Read every value below as a machine-learned estimate of what the stated method would give, not as a calculation or measurement. Some random noise has been added.

For reference, the surrogate r2SCAN+rVV10 relaxed separation energy per unit area for ZrC(110) covered first with 7.0e14 atoms/cm² of B and then with Cu(001) (remark: this method has passed no lab check, and failed one on pairs that react) is about 2.5 J/m2.
When Pt(111) in contact with Ga-terminated Ti2GaC(0001) across an interface containing C at a dose of 1.2e15 cm^-2 (remark: this method has passed no lab check, and failed one on pairs that react) is treated with surrogate r2SCAN+rVV10, the relaxed separation work (lower of the values for leaving the impurity on the film or on the substrate) is 1.9 J/m2.
Estimated relaxed interfacial work of separation for a layer of Na(110) on a substrate of OsB2(110) with N at a dose of 9.0e14 cm^-2 sandwiched between them (remark: not checked against measurements) (surrogate r²SCAN): about 2.0 J/m2.
For a system consisting of a film of Os(0001) on BeO(11-20) with an amount of S equivalent to 0.92 ML at the interface (remark: not checked against measurements), the surrogate r²SCAN relaxed work of separation is about 0.1 J/m2.
The surrogate r²SCAN value of the interfacial work of separation for the V(110)/LiTaO3(10-10) stack with Ti at a coverage of 3/4 ML between the layers (remark: not checked against measurements) is 2.60 J/m2.
For the Ti(0001)/HfC(001) interface with 7.5e14 Cr atoms per square centimetre (remark: not checked against measurements), surrogate r²SCAN gives the separation energy per unit area (after relaxation, impurity kept on the side that minimizes the energy) as about 4.1 J/m2.
The surrogate r2SCAN+rVV10 prediction for the relaxed separation work (lower of the values for leaving the impurity on the film or on the substrate) of the Tl(0001)/MgB2(10-11) interface after the addition of a sheet density of 8.7e14 Mg atoms per cm² (remark: this method has passed no lab check, and failed one on pairs that react) is 1.29 J/m2.
Property: relaxed adhesion energy (work per area to split the interface, minimized over which surface keeps the impurity); system: an interface holding a sheet density of 4.6e14 C atoms per cm² between Ag(111) and YB6(111) (remark: this method has passed no lab check, and failed one on pairs that react); surrogate r2SCAN+rVV10 value: 1.6 J/m2.
We report the surrogate r2SCAN+rVV10 relaxed work of adhesion for PtSi(111) covered first with Cl at 1 monolayer coverage and then with Bi(0001) (remark: this method has passed no lab check, and failed one on pairs that react) as 0.5 J/m2.
